Estimated by a model fitted to DFT

[estimated r2SCAN+rVV10] hexagonal Pt₂Ge (11-21)/rhombohedral Bi₂Te₂Se (0001) (remark: this method failed a lab check: work of separation): ideal work of separation (W_sep) = 0.81 J/m2
[estimated r2SCAN+rVV10] β-Ta₂N (0001)/B2 YbIn (111): ideal work of separation (W_sep) = 2.97 J/m2
[estimated r2SCAN+rVV10] orthorhombic Sr₂SnS₄ (100)/cubic TiNiSn (110): ideal work of separation (W_sep) = 1.52 J/m2
[estimated r2SCAN+rVV10] TiN(001) on NiSi(111) (MnP structure) (remark: this method has passed no lab check, and failed one on pairs that react): separation work = 1.99 J/m2